Approximate values from a learned model for possibly hypothetical materials.

## W₂MnCoB₂ (#5), (261̄) face
an ML model of the study of adsorption in HSE06 (starting from r2SCAN's structures) results
oxygen adsorption energy calculated with the HSE06 hybrid functional: -1.5 eV